Estimates from a network trained on simulations for real and hypothetical materials (not calculations):

ML-r2SCAN+rVV10 gives a-(B₂O₃)₀.₃₂₈(Al₂O₃)₀.₂₃₄(SiO₂)₀.₄₃₈ (remark: a learned potential made the glass) a Young's modulus of 57 GPa.
ML-r²SCAN predicts that crystalline Zr₃MoN₄ deposited on amorphous HfO₂ (remark: a learned potential made the glass) has a unrelaxed work of separation of 2.35 J/m².
an ML model of a learned potential gives a-Ta₀.₈₄Sr₀.₁₆O₁.₂₀₂N₀.₇₀₆ a density of 6.09 g/cm³.
ML-r2SCAN+rVV10 gives Mo5AuIn2 [Cmcm] an estimated band gap of 0.00 eV.
ML-r²SCAN predicts that tetragonal Zn-Ga-Sn-Ir compound Zn₆Ga₁₈SnIr₂ [No. 99] has a plasma frequency of 4.76 eV.
ML-r²SCAN predicts that monoclinic tin manganese sulfide Sn₂Mn₃S₈ [No. 12] has a bulk modulus of 48.3 GPa.
ML-r²SCAN gives cubic tungsten zinc germanide W₂ZnGe [No. 225] an estimated band gap of 0.00 eV.
ML-r2SCAN+rVV10 predicts that Si6H6IN [P32] has a hole mass of 1.66 m_e.
ML-HSE06 with spin–orbit coupling predicts that the GaSb/MgTe₀.₄₃₇₅S₀.₅₆₂₅ interface on a (110) InAs substrate (remark: this method failed a lab check) has an electron barrier from the first layer into the second of 0.33 eV.
ML-r²SCAN predicts that hexagonal Lu-Rh-Sn compound LuRh₆Sn₄ [No. 187] has a bulk modulus of 164 GPa.
ML-r2SCAN+rVV10 gives a-(In₂O₃)₀.₈₃(P₂O₅)₀.₁₇ (remark: a learned potential made the glass) a formation energy of -1.96 eV/atom.
ML-HSE06 with spin–orbit coupling predicts that the InP/Hg₀.₄₃₇₅Cd₀.₂₅Mg₀.₃₁₂₅S₀.₈₇₅Se₀.₁₂₅ interface on a (110) GaSb substrate (remark: this method failed a lab check) has a hole barrier from the first layer into the second of 0.65 eV.
ML-r2SCAN with hybrid band edges predicts that amorphous Ta0.8Nb0.2O1.52N0.65 on GaN (remark: a learned potential made the glass; this method failed a lab check) has an electron barrier of 0.44 eV.
ML-r2SCAN+U predicts that monoclinic magnesium manganese vanadium oxide Mg₆MnV₂O₉ [No. 12] has a shear modulus of 119 GPa.
ML-r2SCAN with HSE06 band edges predicts that an antimony vacancy defect (VSb) in orthorhombic ordered Ca₃Sb₀.₅As₁.₅ [No. 36] (defect formation energy minimized over growth conditions) (remark: further charges may be stable) has a formation energy with Fermi level in mid gap of 1.13 eV.
ML-r2SCAN+D3 gives amorphous Si20S62Te18 (remark: a learned potential made the glass) a formation energy of -0.34 eV/atom.
ML-r²SCAN gives the (101̄1) surface of rhombohedral Pr-Ni compound Pr₂Ni₁₅ [No. 166] a work function of 3.63 eV.
ML-r²SCAN gives the (001) surface of monoclinic AsBiO₅Pb [No. 12] (from the bulk band edges) an ionization energy of 6.51 eV.
ML-HSE06 with spin–orbit coupling predicts that In0.0625Al0.75Ga0.1875N/Al0.5Ga0.5N on Mg0.3125Zn0.6875O(10−10) (remark: this method failed a lab check) has a hole barrier from the first layer into the second of -0.13 eV.
ML-r²SCAN predicts that tetragonal actinium rhodium carbide AcRhC₂ [No. 76] has an estimated band gap of 0.04 eV.
ML-r2SCAN+rVV10 with HSE06 band edges predicts that TiIr₃(110) deposited on AlN(101̄0) (remark: this method failed a lab check) has an electron barrier of 3.07 eV.
ML-r2SCAN+rVV10 predicts that monoclinic silver zinc indium telluride AgZnInTe₃ [No. 14] (at a temperature of 300 K) has an isotopically pure lattice thermal conductivity of 1.21 W/(m K).
ML-r2SCAN+rVV10 gives single-layer MoTe₂ on a Ni(111) electrode a unrelaxed work of separation of 1.37 J/m².
ML-r²SCAN gives amorphous La60Sr21Si19 oxynitride with 30% N (remark: a learned potential made the glass) an estimated gap with tail states of 2.48 eV.
ML-r²SCAN gives ScNbO4 [P-421m] a static dielectric constant of 80.
ML-HSE gives Rb2CdP2S6 [P21/c] an estimated band gap of 3.72 eV.
ML-r²SCAN gives PdInSn [Fmmm] a bulk modulus of 92 GPa.
ML-r²SCAN gives the (001) surface of tetragonal cesium lead germanide Cs₂PbGe [No. 122] (from the bulk band edges) an ionization energy of 2.13 eV.
ML-r2SCAN+rVV10 gives Rh(111) bonded to Ta-terminated tungsten carbide-structured TaN(101̄1) (remark: this method failed a lab check) a work of separation of 5.36 J/m².
ML-r2SCAN+rVV10 predicts that the (100) surface of Cs3RbSnHgTe4Se3 [P-421m] has an ionization energy of 4.72 eV.
ML-r2SCAN, quasi-harmonic to first order predicts that CsGeMo2C9 [P63/mmc] has a mean linear thermal expansion at 300 K by r2SCAN of 8.9 10⁻⁶/K.
ML-r²SCAN gives rhombohedral Al₄Cu₃Ge₆Y₃Zn₈ [No. 160] a plasma frequency of 3.15 eV.